Output of a DFT surrogate for real and hypothetical materials:

hexagonal Zr(10-11)/orthorhombic Zn2SnO4(011) [spinel (111)] junction by ML-r2SCAN+rVV10 (remark: this method failed a lab check) => interface separation energy 3.98 J/m²
Ba3Hf2ZrO9 [No. 164], Hf monovacancy by ML-r2SCAN with HSE06 band edges (remark: further charges may be stable) => (-/0) defect level above the top of the valence band 1.38 eV